Surrogate-model predictions for possibly hypothetical materials (not simulated directly).

[ML-HSE06] Ba7La16H4Pt4VO40 in P1: predicted band gap = 2.42 eV
[ML-r²SCAN] Zn2MnO3 in Pmc2_1: static dielectric constant = 9.3
[ML-r²SCAN] ZrSi/diamond(111) interface: interface energy = 3.11 J/m²
[ML-r²SCAN+rVV10] Ag(001) on CeO2(110) (fluorite structure) (remark: this method failed a lab check): work of separation = 0.92 J/m²
[ML-r²SCAN] ScZrCo2 in Cmcm: bulk modulus = 114 GPa
[ML-r²SCAN] Mo5Si3/β-Ga2O3(100) interface: interface energy = 1.66 J/m²
[ML-r²SCAN] amorphous SiO2/HfO2 gate stack with 50% Dy–50% Ta oxide dipole layer (remark: a learned potential made the glass; this method failed a lab check; the HfO2 is largely crystalline): threshold shift = -0.175 V
[ML-r²SCAN] SmNi2B2C in I4/mmm, (110) surface: surface energy = 1.82 J/m²
[ML-r²SCAN+rVV10] Ba3Ga2Sb in P6_3/mmc: shear modulus = 17.2 GPa
[ML-r²SCAN+rVV10] Rb4Np3UTe4S4 in R-3m: shear modulus = 22.6 GPa
[ML-r²SCAN] YPtNiAl in R-3m: plasma frequency = 4.78 eV
[ML-r²SCAN with HSE06 band edges] Hf3SnO8 in P2, Sb on Sn's site, in the growth that favours it most (remark: further charges may be stable): formation energy with Fermi level in mid gap = -0.60 eV
[ML-r²SCAN] Si3N4 in Pmn2_1, (0 1 0)-oriented surface: ionization potential = 6.40 eV
[ML-r²SCAN] La4PdNi in P2_1/m: predicted band gap = 0.00 eV
[ML-r²SCAN+rVV10] Na(110)/Au(111) interface (remark: this method failed a lab check): work of separation = 1.61 J/m²
[ML-HSE06 + SOC] junction between HgMgTe (62.5% Hg) and ZnCdTe (37.5% Zn), coherently strained to (001)-oriented GaSb (remark: this method failed a lab check): hole barrier from the first layer into the second = 0.14 eV
[ML-r²SCAN] ZrGe7F32 in Fdd2: electronic permittivity = 2.08
[ML-r²SCAN] YZr2Mo6 in P6/mmm, (10-10)-oriented surface: work function = 3.42 eV
[ML-HSE06 + SOC] junction between InGaAs (50% In) and In0.25Al0.25Ga0.5Sb, coherently strained to (001)-oriented InAs (remark: this method failed a lab check): hole barrier from the first layer into the second = -0.44 eV
[ML-r²SCAN+U] TiV9B2O15 in Pmmn: mean electron effective mass = 10.8 electron masses
[ML-HSE06] Al5Ag10B3Rh2Se20 in P-1: static dielectric constant = 9.8
[an ML model of a learned potential] amorphous As56Ta28Al16 oxynitride with 23% N: density = 5.02 g/cm³
[ML-r²SCAN+rVV10] C14H32CaN10O16 in P-1: mean electron effective mass = 12.6 electron masses
[ML-r²SCAN] Mg14Ti7Te12N9 in P3m1: formation energy = -1.12 eV per atom
[ML-HSE06] Sb3AsS6 in Pmc2_1: predicted band gap = 1.40 eV
[ML-r²SCAN] MoLi in Pm-3m, (1 0 0)-oriented surface: surface energy = 1.20 J/m²
[ML-r²SCAN+U] La2NiMnO6 in R-3 (remark: without LO-TO splitting): highest zone-center phonon frequency = 662 cm⁻¹
[ML-r²SCAN+rVV10] ThN(111)/ScPt3(111) interface (remark: this method failed a lab check): work of separation = 4.31 J/m²
[ML-r²SCAN+rVV10] Si2TeS2 in Cc: mean lattice thermal conductivity with one isotope of each element at 300 K by the Boltzmann equation in r2SCAN = 0.93 W/(m K)
[ML-r²SCAN with HSE06's shift] 35.4Al2O3–46.2SnO2–18.5In2O3 glass (mol%) (remark: a learned potential made the glass; this method failed a lab check): predicted Tauc gap = 3.05 eV
[ML-r²SCAN+rVV10] C6O3Ta6 in P2_1, (0 0 1)-oriented surface: surface energy = 1.80 J/m²
[an ML model of a dielectric-dependent hybrid + SOC] junction between β-AlIn0.25Ga0.75O3 and β-Al1.5In0.25Ga0.25O3, coherently strained to (−201)-oriented β-Al0.5Ga1.5O3 (remark: this method failed a lab check): electron barrier from the first layer into the second = 0.38 eV